Approximate values: calculated results with some random noise added.

At the approximate r2SCAN level, the change in band lineup (In₀.₅Ga₀.₅P minus GaAs) for substitutional Sc on the Ga or In site at the In₀.₅Ga₀.₅P/GaAs(001) heterointerface (areal density 0.78 × 10¹⁴ cm⁻²) is about 0.00 eV.
The value we adopt for the approximate HSE06 Eb (Fermi level at the valence band maximum, positive = bound) of the Sb–B complex (Sb_{Si}–B_{Ge}) in zincblende Si₀.₅Ge₀.₅ (alloy in an ordered configuration) is 0.06 eV.
The interfacial segregation energy relative to bulk AlAs for substitutional Cd on the Al or Ga site at the AlAs/GaAs(001) heterointerface (areal density 1.56 × 10¹⁴ cm⁻²), according to approximate r2SCAN, is about -0.11 eV.
[approximate r2SCAN+rVV10] The W_sep for a film of PdCoO₂(0001) on CaCd₂P₂(0001) (remark: this method failed a lab check: work of separation) is about 2.36 J m-2.
In the approximate r2SCAN description of Cl migration by the vacancy mechanism in HfSiO4 (I41/amd, zircon-type, on O's site, paired with a vacancy of O, charge +3), the energy of the highest saddle point for an impurity jump is 3.3 eV.
In this work, the Gibbs free energy of grain boundary segregation for Au in Al at 750 K at the approximate r2SCAN level is about -0.49 eV.
For a PdZn/O-terminated diamond(001) Schottky junction (remark: this method failed its lab check), approximate r2SCAN with HSE06 band edges gives the n-SBH as 3.32 eV.
As for a film of In₂O₃(100) on AgYTe₂(001), the W_sep with approximate r2SCAN+rVV10 comes out at about 1.40 J m-2.
With the approximate r2SCAN functional, the Em in the (0 0 1) plane for Vac_{Ta}-mediated Si_{Ta} diffusion in hexagonal TaN (tantalum nitride) (P6̄m2, WC-type) works out to about 3.90 eV.
We report the approximate r2SCAN energy for Ga-site substitution in the Al₀.₂₅Ga₀.₇₅N interior with respect to the main interfacial site for substitutional Mg on the Al or Ga site at the Al₀.₂₅Ga₀.₇₅N/GaN(0001) heterointerface (areal density 2.85 × 10¹⁴ cm⁻²) as about 0.12 eV.
For the 2D heterostructure CdCl₂/PtTe₂, the conduction band offset (CdCl₂ relative to PtTe₂) at the approximate r2SCAN+rVV10 with HSE06 band edges level of theory is about 0.12 eV.
According to approximate r2SCAN+rVV10 with HSE06 band edges, the p-SBH for P63/mmc Lu(10-11) on P42/mnm SnO2(110) (remark: this method failed a lab check: a barrier's change between two metals on one substrate) equals about 3.96 eV.
The predicted E(impurity at interface) − E(impurity in bulk Ge) for Mg in place of Ge or Si at the interface of Ge on Si(111) (1.95×10¹⁴ per cm²), using approximate HSE06, is about 0.08 eV.
What does approximate r2SCAN give for the E_mig for 3D diffusion of Co migration by the interstitial mechanism in Y3Al5O12 (Ia-3d, garnet, charge +3, unpaired electrons: 4)? 0.93 eV.
[approximate r2SCAN (VASP, relaxed, k points: 4, spin orbit: False)] The segregation energy relative to the bulk for the Sn-doped a-Mo₀.₃₃Si₀.₆₇/Si contact (sample 3, dopant on Si site 1 in plane 5, with 4 Si neighbors) is about 0.05 eV.
The value we adopt for the approximate HSE06 Eb (neutral pair from neutral constituents, positive = bound) of the H–O complex (Hᵢ–O_{Se}) in 2H-tungsten diselenide is about 0.61 eV.
